A fitted model's guesses for possibly hypothetical materials:

formula & space group & functional & result \\
\hline
R-3m PtCoO2(0001) on Fm-3m Co2FeAl(110) & - & ML-r²SCAN+rVV10 & contact potential difference Φ(PtCoO2) − Φ(Co2FeAl) 0.35 eV \\
Nb2SbN & C2/m & ML-r²SCAN & ω_p,min 3.15 eV \\
LaPd2In & Pmma & ML-r²SCAN & spectral extent of optical hyperbolicity 0.000 eV \\
MgSnHgF8 & P3 & ML-r²SCAN+U & electron DOS effective mass 0.56 m_e \\
N28H34 & P-1 & ML-r²SCAN + SOC & magnitude of the valence-band spin splitting 0.00 meV \\
NaYP4O12 & C2/c & ML-r²SCAN shifted to the HSE06 gap & theoretical maximum power conversion efficiency of a 0.5 μm thick solar cell from direct absorption 0.0 % \\
CaCo4B & P6/mmm & ML-r²SCAN & logarithmic derivative of the magnetic moment with respect to volume 0.88 \\
Ru3Sb2 & P-4m2 & ML-r²SCAN & energy of the lowest non-ferromagnetic order relative to the ferromagnetic state 1 meV per magnetic atom \\
HfTi4In2MoW4 & Cm & ML-r²SCAN & average sound velocity 2.64 km s⁻¹ \\
CaSe2 & Pa-3 & ML-r²SCAN + SOC & SOC-induced spin-splitting parameter α (conduction band) 0.0000 eV Å \\
Hf2Mn3Pd & P6_3/mmc & ML-r²SCAN & highest spin moment in any atom-centred sphere 3.39 μB \\
Mg7In6Te4O26 & Cm & ML-r²SCAN+U & speed of sound (transverse waves) 3.27 km s⁻¹ \\
SnFeVO5 & Pnma & ML-r²SCAN+U & energy of the lowest non-ferromagnetic order relative to the ferromagnetic state -91 meV per magnetic atom \\
PtHg2F6 & P2_1/c & ML-r²SCAN + SOC & conduction-band spin splitting 0.0 meV \\
SrPr2Sc2O7 & P21 & ML-r²SCAN + SOC & conduction-band spin splitting 0.0 meV \\
Fr3Ta3SbAs7O28 & C2/m & ML-r²SCAN & splitting of the top two valence bands 0.009 eV \\